Output of a DFT surrogate (not simulated directly):

We ran ML-DFT-r2SCAN on amorphous Ti81Pb19 (remark: a learned potential made the glass; the modulus is about 15% above a fully relaxed glass's) and found that its Young's modulus is 79 GPa.
We ran ML-r²SCAN+rVV10 on amorphous S-As-Sb (25 at.% As and 20 at.% Sb, balance S) (remark: a learned potential made the glass) and found that its density is 3.73 g/cm³.